Surrogate-model predictions

rock-salt magnesia, migration of the chromium interstitial, net charge 0 / ML-estimated DFT (r2SCAN) / migration barrier 0.48 eV
Si in Fd-3m, F migration by the vacancy mechanism, diamond-cubic, on Si's site, paired with a vacancy of Si, charge 0 / estimated hybrid DFT (HSE06) / migration barrier 2.32 eV
Al2O3 in C2/m, C migration by the interstitial mechanism, θ-phase, charge 0 / ML-DFT (r2SCAN) / migration barrier 1.36 eV
4H-silicon carbide, migration of the tin interstitial, singly positive / ML-predicted DFT (r2SCAN) / migration barrier 3.14 eV
bixbyite yttrium(III) oxide, migration of the cobalt interstitial, triply positive / surrogate hybrid DFT (HSE06) / migration barrier 1.63 eV